Surrogate-model predictions

GaN, P on the N site complexed with La on the Ga site; ML-predicted DFT-HSE06; pairing energy for La_Ga (q = +1) + P_N (q = +1) ⇌ (La_Ga–P_N) (q = +2) (positive if bound) 0.35 eV
MgO, Sn on the Mg site complexed with S on the O site; estimated DFT-HSE06 (remark: shallow levels aren't counted); transition level ε(0/1-) measured from the VBM 6.31 eV
zinc-blende InP [F-43m], P on In's site next to interstitial Cu; estimated DFT-HSE06 (remark: shallow levels aren't counted); transition level ε(3+/1+) measured from the VBM 0.39 eV
Si2N2O [Cmc21], interstitial Cr next to interstitial Fe; estimated DFT-HSE06 (remark: shallow levels aren't counted); transition level ε(1-/2-) measured from the VBM 6.24 eV
zircon (ZrSiO₄), Se on the O site complexed with P on the Si site; ML-estimated DFT-HSE06 (remark: shallow levels aren't counted); transition level ε(1+/1-) measured down from the CBM 1.14 eV
4H-SiC [P6₃mc], F on the C site complexed with Cl on the Si site; ML-estimated DFT-HSE06 (remark: shallow levels aren't counted); transition level ε(4+/3+) measured from the VBM 0.32 eV
polar orthorhombic HfO₂ [Pca2₁], Fe hopping between interstitial positions, neutral; ML-DFT-r2SCAN; migration barrier 1.55 eV
Si, Si self-interstitial complexed with a Ni interstitial defect; surrogate DFT-HSE06; pairing energy for Niᵢ (q = 0) + Siᵢ (q = +2) ⇌ (Niᵢ–Siᵢ) (q = +2) (positive if bound) 0.45 eV
AlN, Mn on the Al site complexed with Ga on the Al site; ML-predicted DFT-HSE06 (remark: shallow levels aren't counted); transition level ε(2+/1+) measured from the VBM 0.68 eV
anatase (TiO₂), Na on the Ti site complexed with Hf on the Ti site; ML-predicted DFT-HSE06; pairing energy for Hf_Ti (q = 0) + Na_Ti (q = -1) ⇌ (Hf_Ti–Na_Ti) (q = -1) (positive if bound) 0.01 eV
h-BN [P6₃/mmc], H interstitial defect complexed with Y on the B site; ML-predicted DFT-HSE06 (remark: shallow levels aren't counted); transition level ε(1+/1-) measured from the VBM 3.45 eV
tetragonal SrTiO3 [I4/mcm], Be on Ti's site next to Se on O's site; ML-predicted DFT-HSE06 (remark: shallow levels aren't counted); transition level ε(0/2-) measured from the VBM 1.59 eV